Machine-learning estimates, not calculations

ML-predicted r2SCAN+rVV10 run on tetragonal Hf2Si(211)/body-centered cubic Na(110) junction finished: work of separation = 1.16 J/m²
ML-predicted r2SCAN+rVV10 run on tetragonal LiOH(001)/chalcopyrite MgGeP2(001) junction finished: work of separation = 0.19 J/m²
ML-predicted r2SCAN+rVV10 run on body-centered cubic K(110)/cubic YNiBi(110) junction (remark: this method failed a lab check: work of separation) finished: work of separation = 0.76 J/m²
ML-predicted r2SCAN+rVV10 run on B2 LiTl(100)/orthorhombic ScAlN2(110) [wurtzite (10-10)] junction (remark: this method failed a lab check: work of separation) finished: work of separation = 1.45 J/m²
ML-predicted r2SCAN+rVV10 run on Pm-3m LaZn(100) on Fm-3m Ag(111) finished: work of separation = 2.12 J/m²
ML-predicted r2SCAN+rVV10 run on tetragonal FeNi(100)/rhombohedral RbDyO2(0001) junction (remark: this method failed a lab check: work of separation) finished: work of separation = 0.41 J/m²
ML-predicted r2SCAN+rVV10 run on Pm-3m TmAu(100) on Fd-3m Lu2Ti2O7(100) (remark: this method failed a lab check: work of separation) finished: work of separation = 2.08 J/m²
ML-predicted r2SCAN+rVV10 run on rhombohedral Cs2O(0001)/tetragonal KN3(100) junction finished: work of separation = 0.24 J/m²
ML-predicted r2SCAN+rVV10 run on Ce(001) on HfGeO4(112) (scheelite structure) (remark: this method failed a lab check: a work of adhesion's change between two substrates) finished: work of separation = 3.07 J/m²
ML-predicted r2SCAN+rVV10 run on cubic TaC(100)/cubic LaPb3(110) junction finished: work of separation = 1.33 J/m²
ML-predicted r2SCAN+rVV10 run on rhombohedral perovskite LaCuO3(01-12)/cubic ZnTe(100) junction (remark: this method failed a lab check: work of separation) finished: work of separation = 1.49 J/m²
ML-predicted r2SCAN+rVV10 run on Li(110) in contact with B-terminated aluminium diboride-structured YB2(0001) (remark: this method has passed no lab check, and failed one on pairs that react) finished: work of separation = 4.13 J/m²
ML-predicted r2SCAN+rVV10 run on A15 Cr3Si(111)/hexagonal WSe2(0001) junction (remark: this method failed a lab check: work of separation) finished: work of separation = 1.33 J/m²
ML-predicted r2SCAN+rVV10 run on tetragonal CuAl2(110)/cubic Ir(111) junction finished: work of separation = 5.01 J/m²
ML-predicted r2SCAN+rVV10 run on Pnma Cs2S(100) on P63mc AlN(11-20) finished: work of separation = 0.46 J/m²
ML-predicted r2SCAN+rVV10 run on orthorhombic CuSe2(101)/cubic Fe(100) junction finished: work of separation = 2.97 J/m²
ML-predicted r2SCAN+rVV10 run on Fm-3m CaO(100) on P4/nmm BaHfN2(001) finished: work of separation = 0.52 J/m²
ML-predicted r2SCAN+rVV10 run on B2 NdHg(110)/tetragonal Cu2HgGeS4(110) junction (remark: this method failed a lab check: work of separation) finished: work of separation = 2.27 J/m²
ML-predicted r2SCAN+rVV10 run on P63/mmc Na3Sb(0001) on R-3 MgPSe3(0001) finished: work of separation = 0.35 J/m²
ML-predicted r2SCAN+rVV10 run on tetragonal Ba3In2O6(001)/tetragonal GeO2(110) junction finished: work of separation = 0.67 J/m²
ML-predicted r2SCAN+rVV10 run on hexagonal YB2(10-11)/NaCl-type LiI(110) junction (remark: this method failed a lab check: work of separation) finished: work of separation = 0.76 J/m²
ML-predicted r2SCAN+rVV10 run on monoclinic Ni5Ge3(100)/bcc Cr(100) junction finished: work of separation = 3.9 J/m²
ML-predicted r2SCAN+rVV10 run on Sr(111) in contact with rutile-structured OsO2(101) (remark: this method has passed no lab check, and failed one on pairs that react) finished: work of separation = 2.64 J/m²
ML-predicted r2SCAN+rVV10 run on tetragonal HfH2(101)/hexagonal La(0001) junction finished: work of separation = 1.9 J/m²
ML-predicted r2SCAN+rVV10 run on Fd-3m YPt2(100) on P63/mmc AuSn(10-10) finished: work of separation = 2.58 J/m²
ML-predicted r2SCAN+rVV10 run on CsCl-type ErMg(110)/cubic Sc3InN(100) junction finished: work of separation = 2.16 J/m²
ML-predicted r2SCAN+rVV10 run on hexagonal YB2(10-10)/MgCu2-type ZrW2(110) junction finished: work of separation = 6.37 J/m²
ML-predicted r2SCAN+rVV10 run on hexagonal close-packed Os(0001)/cubic PbSe(111) junction (remark: this method failed a lab check: work of separation) finished: work of separation = 1.22 J/m²
ML-predicted r2SCAN+rVV10 run on Pd(111) in contact with Ti-terminated orthorhombic perovskite-structured CaTiO3(010) (remark: this method failed a lab check: a work of adhesion's change between two substrates) finished: work of separation = 1.33 J/m²
ML-predicted r2SCAN+rVV10 run on W5Si3-type V5Si3(100)/hexagonal ScB2(10-11) junction finished: work of separation = 4.14 J/m²
ML-predicted r2SCAN+rVV10 run on tetragonal TiAl3(112)/cubic ScPt3(110) junction finished: work of separation = 4.62 J/m²
ML-predicted r2SCAN+rVV10 run on hexagonal AlN(10-10)/rhombohedral LaCuO2(01-12) junction finished: work of separation = 1.66 J/m²